Crystal; Symmetry; Method; Remark; Result
orthorhombic Y2Pd3Ge3; Pmmm; ML-r2SCAN; -; modulus of elasticity in shear 45.9 GPa
monoclinic Np2Cr2WO11; C2/m; ML-r2SCAN+U; -; conduction-band effective mass 6.1 mₑ
orthorhombic Ti4MnCa2Ga(010) surface; Pmmm; ML-r2SCAN; -; workfunction 2.91 eV
SiGe(110) covered by Yb3Ge5; -; ML-r2SCAN with HSE06 band edges; this method failed a lab check; barrier height Φ_Bn 0.69 eV